ML-r²SCAN+U predicts that the (100) surface of Ni6GeO8 (Cmmm) has a surface energy of 1.2 J/m².